formula, space group, case, theory, result
CsFeS2, #71, "(001)-oriented surface, from the bulk band edges", ML-r2SCAN+rVV10, ionization potential 4.2 eV
Ca2N–monolayer BiOI interface, -, -, ML-r2SCAN+rVV10, rigid work of separation 1.4 J m⁻²